Every entry in this file is a machine-learned estimate of what the listed functional would return, not a calculated or measured result. Some random noise has been added.

For a complex of vanadium at an interstitial site and substitutional Sn in elemental silicon-I, the complex binding energy (neutral defects, positive means attraction) expected from estimated HSE06 hybrid DFT is about 0.36 eV.
In the case of the Re-Sc pair (Re$_\text{Si}$–Sc$_\text{Si}$) in silicon-I, the binding energy for neutral pair from neutral constituents (positive means attraction) from estimated HSE06 hybrid DFT is 1.6 eV.
With the estimated HSE06 hybrid DFT functional, the complex binding energy (positive = bound) for neutral defects for Ba on Ge's site next to Zn on Ge's site in diamond-cubic Ge (Fd-3m) works out to about 0.9 eV.
Entry for a tungsten atom occupying a germanium lattice site complexed with aluminum at an interstitial site in zinc-blende SiGe (ordered mixed crystal): estimated HSE06 hybrid DFT E_b for neutral defects (energy released on pairing) = 2.13 eV.
